Estimates, from a fitted model

Columns: ML-estimated lattice parameter a [Å]; ML-estimated total thermal conductivity [W/(cm K)]
ZrVGa [P4/nmm] 3.967 0.127
GdMgSe [P-62m] 5.008 0.0481
Cl3Cu3H6O6Y [P-3m1] 7.06 0.0227
Ni2TbTl [Fm-3m] 6.239 0.217
Ag3W [P63/mmc] 4.539 0.228
Ga0.04Fe0.96CuS2 [I-42d] 5.478 0.094
RbNa2Cu2F7 [I4/mmm] 5.821 0.0180
V2SeS [P63/mmc] 3.419 0.058